crystal; space group; functional; formation energy from the elements [eV/atom]
CLa3S; P21/m; ML-r²SCAN+rVV10; -1.1
BiCo12Ga3; Im-3m; ML-r2SCAN; 0.1
Mo2O12WZr3; P3m1; ML-r2SCAN; -2.8
Ca4MgZn2; R-3m; ML-r2SCAN; -0.1
Ge2O19Y10; Cmc21; ML-HSEsol; -3.4
AgAl8Ga6NaSe16; P1; ML-r²SCAN+rVV10; -0.8
CsNbNpO6; Imma; ML-r2SCAN; -2.9
Sr2NiWO6; P21/c; ML-r²SCAN+U+rVV10; -2.7
In7O48U12V; P1; ML-r2SCAN; -2.9
AcClF5IPb2; C2; ML-r²SCAN+rVV10; -2.9
O6SiSn2; P42/mnm; ML-HSE06; -1.9
Ac6Be8LaO20Y; C2/m; ML-r2SCAN; -3.4
Co2InNi8; Pm-3m; ML-r2SCAN; 0.0
CdGe2O3; Immm; ML-HSE06; -1.0
ordered Hf2.5Ti0.5Zn2; P1; ML-r2SCAN; -0.2
As2LaZr2; P4/mbm; ML-r2SCAN; -1.2